Approximate values from a learned model for possibly hypothetical materials (not simulated directly).

[ML-DFT-r2SCAN] Re3Ir on amorphous Al2O3 (remark: a learned potential made the glass): unrelaxed work of separation = 1.96 J/m2
[ML-DFT-r2SCAN] largely disordered Ba3Ir on amorphous ZrO2 (remark: a learned potential made the glass): unrelaxed work of separation = 3.02 J/m2
[ML-DFT-r2SCAN] RhW/a-HfO2 (remark: a learned potential made the glass): unrelaxed work of separation = 2.35 J/m2
[ML-DFT-r2SCAN] Ti3Mg/a-HfO2 (remark: a learned potential made the glass): unrelaxed work of separation = 3.10 J/m2
[ML-DFT-r2SCAN] Mg3Hf on amorphous HfO2 with 2 O/nm² between them (remark: a learned potential made the glass): unrelaxed work of separation = 2.72 J/m2
[ML-DFT-r2SCAN] crystalline Mo3WC4 on amorphous HfSiO4 (remark: a learned potential made the glass): unrelaxed work of separation = 0.74 J/m2
[ML-DFT-r2SCAN] crystalline Nb3ZrN4/a-ZrO2, with 7 interfacial O atoms per nm² (remark: a learned potential made the glass): unrelaxed work of separation = 4.50 J/m2
[ML-DFT-r2SCAN] crystalline IrNbC2/a-HfO2 (remark: a learned potential made the glass): unrelaxed work of separation = 1.63 J/m2
[ML-DFT-r2SCAN] CoLa/a-HfSiO4 (remark: a learned potential made the glass): unrelaxed work of separation = 2.03 J/m2
[ML-DFT-r2SCAN] BiOs/a-Al2O3 (remark: a learned potential made the glass): unrelaxed work of separation = 0.14 J/m2
[ML-DFT-r2SCAN] Ir3Mn/a-ZrO2 (remark: a learned potential made the glass): unrelaxed work of separation = 2.07 J/m2
[ML-DFT-r2SCAN] crystalline Hf3AlC4 on amorphous HfO2 with 2 O/nm² between them (remark: a learned potential made the glass): unrelaxed work of separation = 3.88 J/m2
[ML-DFT-r2SCAN] Au3Ni/a-ZrO2 (remark: a learned potential made the glass): unrelaxed work of separation = 0.84 J/m2
[ML-DFT-r2SCAN] Hf3Ni/a-Al2O3 (remark: a learned potential made the glass): unrelaxed work of separation = 3.68 J/m2
[ML-DFT-r2SCAN] largely disordered HfPb/a-ZrO2 (remark: a learned potential made the glass): unrelaxed work of separation = 2.46 J/m2
[ML-DFT-r2SCAN] La3W/a-Al2O3 (remark: a learned potential made the glass): unrelaxed work of separation = 2.90 J/m2